Machine-learning estimates, not calculations

ML-estimated HSE06 run on monoclinic HfO2, sulfur replacing an oxygen atom next to a Be_i interstitial finished: energy released by the reaction S_O(0) + Be_i(+2) → S_O–Be_i(+2) = 0.31 eV
surrogate HSE06 run on zinc-blende InP, F_P-Si_In complex finished: binding energy for all-neutral constituents = 0.84 eV
ML-HSE06 run on alpha-GaN, interstitial Fe with B substituting for Ga as its nearest neighbour finished: complex binding energy with E_F at the valence band's top = 1.24 eV
ML-HSE06 run on wurtzite AlN, B on Al's site next to O on N's site finished: binding energy (positive if they attract) (B_Al(0) + O_N(-1) → B_Al–O_N(-1)) = 0.9 eV
estimated HSE06 run on diamond cubic Si (space group Fd-3m), Be occupying one Si site next to a single Li interstitial finished: binding energy, neutral complex from neutral partners = 2.13 eV
surrogate HSE06 run on theta-Al2O3, single Y atom replacing Al next to Hf occupying one Al site finished: binding energy (positive if they attract) (Fermi level at the valence band's top) = -0.15 eV
ML-HSE06 run on bulk 2H-WSe2, nearest-neighbor pair of rhenium substituting for tungsten and rhenium in place of one tungsten atom finished: binding energy (positive if they attract) (Re_W(0) + Re_W(0) → Re_W–Re_W(0)) = 0.47 eV
ML-estimated HSE06 run on bixbyite In2O3, Be occupying one In site adjacent to a single Ca atom replacing In finished: binding energy (positive if they attract) (Fermi level at the conduction band's bottom) = -0.19 eV
ML-predicted HSE06 run on α-SnO (space group P4/nmm), B on Sn's site next to interstitial C finished: fixed-charge binding energy (q = +1) = 2.41 eV
estimated HSE06 run on Hf0.5Zr0.5O2 in hafnia's polar orthorhombic form, with Hf and Zr in alternate (001) planes, Ca substituting for Hf with a single Si atom replacing O as its nearest neighbour finished: reaction energy gain for Ca_Hf(-2) + Si_O(-1) → Ca_Hf–Si_O(-3) = -0.16 eV
ML-HSE06 run on rutile SnO2 (space group P42/mnm), B_Sn-Fe_i complex finished: binding energy (positive if they attract) (between neutral defects) = 3.43 eV
ML-HSE06 run on ZrSiO4 (space group I41/amd), Na on the Zr site beside Fe replacing a Zr atom finished: binding energy in the neutral charge state = 0.78 eV